Rough figures, taken from calculations and perturbed at random.

We consider substitutional In at Ge site 11, coordinated by 4 Ti, 2 Ge and 1 Si, on the film side of the a-Ti0.50(Si,Ge)0.50/Si0.5Ge0.5 interface (wide sample 4), for which the approximate HSE06 (VASP, unrelaxed, spin orbit: False) shift in the Schottky barrier for electrons is about -0.1 eV.
For reference, the approximate r²SCAN (VASP, relaxed, force limit: 0.015, k points: 4, spin orbit: False) shift in the Schottky barrier for electrons for the Sb-for-Si substitution in layer 4 of a-Ti0.50(Si,Ge)0.50/Si0.5Ge0.5 interface sample 21 (site 1, NN: 1 Ge + 3 Si) is -0.78 eV.
For sample 1 of the contact of amorphous Ni0.50Si0.50 on silicon with Si replaced by B at plane 2, site 2 (4 Si neighbours), the shift in the Schottky barrier for electrons at the approximate r²SCAN (VASP, relaxed) level of theory is 0.12 eV.
In the case of substitutional Se on Si site 1 (2 Ti and 4 Si neighbors) in layer 1 of the a-Ti0.50Si0.50/Si interface (sample 1), the shift in the Schottky barrier for electrons from approximate r²SCAN (Ansatz, unrelaxed) is about -0.1 eV.
As for Se substituting for Si in plane 1 (site 3, 2 Ti, 2 Ge and 1 Si neighbors) of the amorphous Ti0.50(Si,Ge)0.50/Si0.5Ge0.5 interface (wide sample 3), the shift in the Schottky barrier for electrons with approximate HSE06+SOC comes out at -0.09 eV.
Turning to P in a void of the film (site 2, with 3 Ti and 5 Si as neighbours) at a contact of amorphous Ti0.50Si0.50 on Si, sample 23, the approximate r²SCAN (Ansatz, on VASP's structure) shift in the Schottky barrier for electrons amounts to 0.14 eV.
For the shift in the Schottky barrier for electrons of B for Si in plane 3 (site 1, with 4 Si as neighbours) at a contact of amorphous Ti0.50Si0.50 on Si, sample 20, approximate r²SCAN (Ansatz, unrelaxed) yields 0.5 eV.
Next is B for Si in plane 1 (site 3, with 4 Ti and 2 Si as neighbours) at a contact of amorphous Ti0.50Si0.50 on Si, sample 14, where approximate HSE06 (Ansatz, unrelaxed, k points: 2) puts the shift in the Schottky barrier for electrons at 0.0 eV.
Within the approximate r²SCAN (VASP, relaxed) approximation, the shift in the Schottky barrier for electrons for substitutional Ga on Si site 4 (1 Ti and 4 Si neighbors) in layer 3 of the a-Ti0.50Si0.50/Si interface (sample 1) takes the value about 0.23 eV.
Result for the phosphorus impurity occupying germanium site 4 in plane 3, surrounded by 3 Ge and 1 Si, at an amorphous Ti0.50(Si,Ge)0.50 contact on Si0.5Ge0.5 (sample 4), approximate HSE06 (VASP, unrelaxed) level, shift in the Schottky barrier for electrons: about -0.5 eV.
Property: shift in the Schottky barrier for electrons; system: Sb for Ge in the film (site 6, with 5 Ti, 1 Ge and 1 Si as neighbours) at a contact of amorphous Ti0.50(Si,Ge)0.50 on Si0.5Ge0.5, wide sample 4; approximate HSE06 (Ansatz, unrelaxed) value: about 0.05 eV.
We consider sample 19 of the contact of amorphous Ti0.50Si0.50 on silicon with Si replaced by Se at plane 2, site 1 (4 Si neighbours), for which the approximate r²SCAN (Ansatz, on VASP's structure) shift in the Schottky barrier for electrons is about -0.2 eV.
